# Output of a DFT surrogate for materials that may not exist

ML-r2SCAN+U run on monoclinic TiPb3O4 in Cm finished: B_0 = 33.7 GPa
ML-r2SCAN+rVV10 run on trigonal WTaCsN4 in P-3 finished: shear modulus of elasticity = 21.1 GPa
ML-HSE06+D3 run on tetragonal BaSiP2 in I-42d finished: estimated band gap E_g = 1.40 eV
ML-DFT (r2SCAN) run on ZrO2–Tl3La interface (remark: a learned potential made the glass; this method failed a lab check) finished: eWF = 3.60 eV
ML-r2SCAN+rVV10 run on amorphous In0.71Si0.29O1.65 (remark: a learned potential made the glass) finished: mass density = 5.60 g cm⁻³
ML-DFT (r2SCAN) run on rhombohedral Ru4HgTl3O14 in R-3m finished: estimated band gap E_g = 0.00 eV
ML-DFT (r2SCAN) run on monoclinic Co4FeMnGe2 in C2/c finished: room-temperature resistivity = 11.9 uOhm cm
ML-r2SCAN with HSE06 band edges run on TiRh3/CdZnTe2(001) Schottky contact (remark: this method failed a lab check) finished: n-type Schottky barrier = 0.86 eV